Estimated by a model fitted to DFT

Si on O's site next to interstitial vanadium (V, which isn't a vacancy) in rutile SnO2 [P42/mnm] was studied in surrogate hybrid DFT (HSE06), where its E_bind (isolated defects minus complex) for (Si_O–vanadium_i)^{3+} formed from Si_O^{+} + vanadium_i^{2+} equals 1.27 eV.
The nearest-neighbour pair of P at a site normally held by Hf and C substituting for O in monoclinic HfO2 was studied in ML-predicted HSE06, where its complex binding energy, C_O(-2) + P_Hf(+1) → C_O–P_Hf(-1) equals 2.57 eV.
Within ML-predicted HSE06, a Sn_Ca substitution paired with interstitial F in fluorite CaF2 is found to have a binding energy (positive if they attract) (between neutral defects) of 3.84 eV.
Within surrogate HSE06, hafnium in place of one aluminum atom paired with lithium in place of one aluminum atom in rhombohedral LaAlO3 (remark: shallow levels aren't counted) is found to have a transition level above valence band (+3/+2) of 0.04 eV.
A single Mn interstitial in the first coordination shell of In on the Ga sublattice in beta-Ga2O3 was studied in estimated HSE06, where its binding energy when E_F lies at the host's own trapped hole's level equals -0.09 eV.
Within ML-estimated HSE06, a complex of Pd at a Si site and Sb at a Si site in zinc-blende SiGe [F-43m] (an ordered alloy) is found to have an energy released by the reaction Pd_Si(0) + Sb_Si(+1) → Pd_Si–Sb_Si(+1) of 0.08 eV.
Within ML-predicted HSE06, the 1NN complex of Ba occupying one In site with one N atom in an interstitial position in c-In2O3 is found to have a binding energy with the Fermi level at mid-gap of 1.18 eV.
Within surrogate r2SCAN, the Se_O–V_O complex with charge +2 in SiO2 (α-quartz) is found to have an activation energy for migration of 3.89 eV.
Ba occupying one Ga site as a nearest neighbour of the N interstitial in wurtzite GaN was studied in ML-estimated HSE06, where its binding energy (positive if they attract) (Ba_Ga(0) + N_i(+1) → Ba_Ga–N_i(+1)) equals 1.14 eV.
The Sn_Si–V_Si complex in NiSi2 (fluorite-type) was studied in surrogate r2SCAN, where its energy barrier for diffusion (excluding formation) equals 2.08 eV.
Mo atom at an interstitial site in charge state +1 in InP (zinc-blende) was studied in estimated HSE06, where its kinetic barrier to long-range diffusion equals 1.2 eV.
N on O's site next to interstitial Zr in monoclinic ZrO2 was studied in ML-predicted HSE06, where its energy gain upon N_O(-1) + Zr_i(+4) → N_O–Zr_i(+3) equals 1.65 eV.